Estimated by a model fitted to DFT

Within ML-predicted r2SCAN+rVV10, a film of Xe(100) on Sr2Ta2O7(010) is found to have an ideal work of separation of 0.16 J/m².
Within ML-predicted r2SCAN+rVV10, a film of WN(0001) on TbZn(110) is found to have an ideal work of separation of 4.36 J/m².
Within ML-predicted r2SCAN+rVV10, a film of Ni3P(110) on ZrRh3(100) is found to have an ideal work of separation of 3.73 J/m².
Pnma Ca2Si(001) on P212121 BaGeO3(001) was studied in ML-predicted r2SCAN+rVV10, where its ideal work of separation equals 0.81 J/m².